Estimates from a network trained on simulations

According to ML-r2SCAN+rVV10, P6/mmm ScB2(10-11) on F-43m GaAs(110) (remark: this method failed a lab check) has a work of separation of 1.7 J/m².
At the ML-r2SCAN+rVV10 level, Al(100) on TiSi$_{2}$(001) (Fddd) (remark: this method failed a lab check) shows a work of separation of 2.8 J/m².
According to ML-r2SCAN+rVV10, PtSi(100) on K$_{2}$Te(110), fit 3 (remark: this method failed a lab check) has a work of separation of 0.9 J/m².
At the ML-r2SCAN+rVV10 level, Ti$_{8}$C$_{5}$(01$\bar{1}$2) on MoC(10$\bar{1}$0) (remark: this method failed a lab check) shows a work of separation of 4.7 J/m².
According to ML-r2SCAN+rVV10, P-43m Cu3NbSe4(100) on Cmcm CaSO4(010) (remark: this method failed a lab check) has a work of separation of 0.5 J/m².
According to ML-r2SCAN+rVV10, GaAs(100) on Ge$_{3}$N$_{4}$(10$\bar{1}$0) (remark: this method failed a lab check) has a work of separation of 2.0 J/m².
According to ML-r2SCAN+rVV10, TiSi(001) on cubic CdS(111)A (remark: this method failed a lab check) has a work of separation of 1.4 J/m².
At the ML-r2SCAN+rVV10 level, AlGaAs$_{2}$(112) [zincblende (110)] on Bi$_{2}$Se$_{3}$O$_{10}$(100) (remark: this method failed a lab check) shows a work of separation of 0.8 J/m².
According to ML-r2SCAN+rVV10, KI(110) on hexagonal BN(0001) (remark: this method failed a lab check) has a work of separation of 0.2 J/m².
At the ML-r2SCAN+rVV10 level, cubic CuI(100) on AlN(10$\bar{1}$0) (remark: this method failed a lab check) shows a work of separation of 0.9 J/m².
At the ML-r2SCAN+rVV10 level, Pmmn RuB2(110) on P4mm BaTiO3(110) (remark: this method failed a lab check) shows a work of separation of 1.6 J/m².
At the ML-r2SCAN+rVV10 level, P63/mmc Zr3Al3C5(0001) on P-3m1 Ni2In3(0001) (remark: this method failed a lab check) shows a work of separation of 2.2 J/m².